Estimated by a model fitted to DFT

According to ML-r2SCAN+rVV10, Pd2Si(11−21) covered by CuZn(110) (remark: this method has passed no lab check, and failed one on pairs that react) has a reversible work per unit area to separate the interface into two free surfaces of 2.69 J/m2.

At the ML-r2SCAN+rVV10 level, Cd(0001) on a BiCuS2(001) substrate (remark: this method failed a lab check: work of separation) shows a work per unit area to separate the interface into two free surfaces of 0.57 J/m2.

According to ML-r2SCAN+rVV10, TbTe(100) on an YF3(010) substrate (remark: this method failed a lab check: work of separation) has a work per unit area to separate the interface into two free surfaces of 0.49 J/m2.

At the ML-r2SCAN+rVV10 level, W2C(111) covered by Ba(110) (remark: this method has passed no lab check, and failed one on pairs that react) shows a reversible work per unit area to separate the interface into two free surfaces of 2.01 J/m2.

At the ML-r2SCAN+rVV10 level, RbF(100) on a ZnSe(110) substrate shows a work per unit area to separate the interface into two free surfaces of 0.2 J/m2.

According to ML-r2SCAN+rVV10, TiSi2(010) (Fddd) on an In4Sn3O12(001) substrate (remark: this method failed a lab check: work of separation) has a work per unit area to separate the interface into two free surfaces of 2.48 J/m2.

At the ML-r2SCAN+rVV10 level, Re(10-10) on a Rh2P(111) substrate shows a work per unit area to separate the interface into two free surfaces of 3.61 J/m2.

At the ML-r2SCAN+rVV10 level, C2/m Ga4GeO8(001) on F-43m GaSb(110) shows a work per unit area to separate the interface into two free surfaces of 0.96 J/m2.

At the ML-r2SCAN+rVV10 level, YSe(100) on a rhombohedral Al2O3(0001) substrate (remark: this method failed a lab check: work of separation) shows a work per unit area to separate the interface into two free surfaces of 1.37 J/m2.

At the ML-r2SCAN+rVV10 level, Pca21 HfO2(210) on Pnma SrIn2O4(100) shows a work per unit area to separate the interface into two free surfaces of 1.96 J/m2.

According to ML-r2SCAN+rVV10, R-3 CrBr3(0001) on P63/mmc WSe2(0001) has a work per unit area to separate the interface into two free surfaces of 0.25 J/m2.

At the ML-r2SCAN+rVV10 level, Ta-terminated tungsten carbide-type TaN(10−12) covered by La(111) (remark: this method has passed no lab check, and failed one on pairs that react) shows a reversible work per unit area to separate the interface into two free surfaces of 2.69 J/m2.

At the ML-r2SCAN+rVV10 level, Fd-3m LaNi2(110) on P63/mmc Cd(0001) shows a work per unit area to separate the interface into two free surfaces of 2.01 J/m2.

According to ML-r2SCAN+rVV10, hexagonal Co(10-11) on a Li(100) substrate has a work per unit area to separate the interface into two free surfaces of 2.32 J/m2.

According to ML-r2SCAN+rVV10, HoRh(110) on a Zr9S2(001) substrate has a work per unit area to separate the interface into two free surfaces of 3.05 J/m2.

According to ML-r2SCAN+rVV10, P21/m TaS3(10-2) on P-3m1 La2O3(0001) (remark: this method failed a lab check: work of separation) has a work per unit area to separate the interface into two free surfaces of 0.48 J/m2.

At the ML-r2SCAN+rVV10 level, CuAu(101) on BaF2(110) (fluorite structure) (remark: this method failed a lab check: a work of adhesion's change between two substrates) shows a reversible work per unit area to separate the interface into two free surfaces of 0.44 J/m2.

At the ML-r2SCAN+rVV10 level, MgAg(110) on a Pm(0001) substrate shows a work per unit area to separate the interface into two free surfaces of 2.02 J/m2.

According to ML-r2SCAN+rVV10, NdGa2(0001) on a LaRh2(110) substrate has a work per unit area to separate the interface into two free surfaces of 3.39 J/m2.

At the ML-r2SCAN+rVV10 level, β-W(110) on an Y2Ti2O7(110) substrate (remark: this method failed a lab check: work of separation) shows a work per unit area to separate the interface into two free surfaces of 2 J/m2.

At the ML-r2SCAN+rVV10 level, TaIrTe4(001) on a Nd(0001) substrate shows a work per unit area to separate the interface into two free surfaces of 1.78 J/m2.

At the ML-r2SCAN+rVV10 level, Co2MnGa(110) on a Pd4S(100) substrate shows a work per unit area to separate the interface into two free surfaces of 3.84 J/m2.

At the ML-r2SCAN+rVV10 level, NbC(001) covered by Zn(0001) (remark: this method has passed no lab check, and failed one on pairs that react) shows a reversible work per unit area to separate the interface into two free surfaces of 1.5 J/m2.

At the ML-r2SCAN+rVV10 level, PtGe2(101) on a VN(100) substrate shows a work per unit area to separate the interface into two free surfaces of 1.45 J/m2.

According to ML-r2SCAN+rVV10, ScN(100) on a Cu2ZnSiS4(110) substrate has a work per unit area to separate the interface into two free surfaces of 0.56 J/m2.

According to ML-r2SCAN+rVV10, P63/mcm Hf5Ge3(10-10) on Fm-3m HfO2(111) (remark: this method failed a lab check: work of separation) has a work per unit area to separate the interface into two free surfaces of 1.96 J/m2.

According to ML-r2SCAN+rVV10, Ba3SnO(110) on a ZrSi2(001) substrate has a work per unit area to separate the interface into two free surfaces of 1.2 J/m2.

At the ML-r2SCAN+rVV10 level, orthorhombic SrZrO3(001) on a WSe2(0001) substrate shows a work per unit area to separate the interface into two free surfaces of 0.38 J/m2.

At the ML-r2SCAN+rVV10 level, PtSe2(0001) on a CaTe(100) substrate (remark: this method failed a lab check: work of separation) shows a work per unit area to separate the interface into two free surfaces of 0.38 J/m2.

At the ML-r2SCAN+rVV10 level, TiGe2(010) on a Ta5N6(0001) substrate shows a work per unit area to separate the interface into two free surfaces of 2.6 J/m2.

At the ML-r2SCAN+rVV10 level, BaNbO3(110) on a LaNi2(110) substrate shows a work per unit area to separate the interface into two free surfaces of 1.8 J/m2.

According to ML-r2SCAN+rVV10, YB4(100) on a NaInSe2(01-12) substrate (remark: this method failed a lab check: work of separation) has a work per unit area to separate the interface into two free surfaces of 1.77 J/m2.